A fitted model's guesses for real and hypothetical materials (not simulated directly):

When 2L-YOCl is calculated with ML-r²SCAN+rVV10 (remark: this method failed a lab check), the W_sep is 0.266 J m-2. When 2L-NaBr(H2O)2 is calculated with ML-r²SCAN+rVV10 (remark: this method failed a lab check), the W_sep is 0.389 J m-2. We ran ML-r²SCAN+rVV10 on 2L-BaCNTeCl(H2O) (remark: this method failed a lab check) and found that its W_sep is 0.474 J m-2. When 2L-Pt2AlSe3 is calculated with ML-r²SCAN+rVV10 (remark: this method failed a lab check), the W_sep is 0.456 J m-2.